| Compound | Space group | Theory | Elastic modulus c66 [GPa] |
|---|---|---|---|
| Cr8Sn | I4/mmm | ML-r2SCAN | 87.0 |
| ScMnCo₄Al₂ | P4/nmm, No. 129 | ML-r2SCAN | 77.8 |
| MnRhInS₄ | Imma, No. 74 | ML-r2SCAN | 20.6 |
| Se₆NiPt | C2/m, No. 12 | ML-r2SCAN | 22.2 |
| Sc₃Ba | I4̄, No. 82 | ML-r2SCAN | 14.8 |
| La₄Y₂Sb₃P | P4/mbm, No. 127 | ML-r²SCAN+rVV10 | 41.7 |
| FeCo4N3 | I-42d | ML-r2SCAN | 75.3 |
| Sc₄TeAsSeS | P4/mmm, No. 123 | ML-r2SCAN | 48.3 |